Estimates for ideal, clean interfaces

1. NdOCl(001) on top of ZnGeAs2(100): surrogate r²SCAN+rVV10 work of separation per unit area 0.41 J/m2
2. SrAg5(0001) on top of LaNi2(111): surrogate r²SCAN+rVV10 work of separation per unit area 1.94 J/m2
3. Y2C(0001) on top of PtSb(10-11): surrogate r²SCAN+rVV10 work of separation per unit area 3.03 J/m2
4. I4mm BaSrTi2O6(110) [perovskite (100)] on I4/mmm SnF4(001): surrogate r²SCAN+rVV10 work of separation per unit area 0.65 J/m2
5. Ru2Si(010) on top of Si2N2O(100): surrogate r²SCAN+rVV10 (remark: this method failed a lab check: work of separation) work of separation per unit area 2.52 J/m2
6. NaYS2(0001) on top of LaCuOS(001): surrogate r²SCAN+rVV10 work of separation per unit area 1.11 J/m2
7. Al(001) on Hf-ended SrHfO3(010) (orthorhombic perovskite structure): surrogate r²SCAN+rVV10 (remark: this method failed a lab check: a work of adhesion's change between two substrates) interface separation energy 1.21 J/m2
8. Xe(110) on top of Si3Ge(112) [diamond structure (110)]: surrogate r²SCAN+rVV10 work of separation per unit area 0.19 J/m2
9. CaZrO3(001) on top of ZnAl2O4(110): surrogate r²SCAN+rVV10 work of separation per unit area 2.87 J/m2
10. Zr3GeO8(101) on top of Ar(100): surrogate r²SCAN+rVV10 work of separation per unit area 0.17 J/m2
11. LiZn(111) on top of VIr3(110): surrogate r²SCAN+rVV10 work of separation per unit area 3.76 J/m2
12. V3B2(100) on top of ScSb(100): surrogate r²SCAN+rVV10 work of separation per unit area 2.94 J/m2